Predictions of a model fitted to DFT for possibly hypothetical materials:

ML-r2SCAN+U and HSE06 run on LaNiSO7H3 (Pnma) finished: optical dielectric constant = 2.91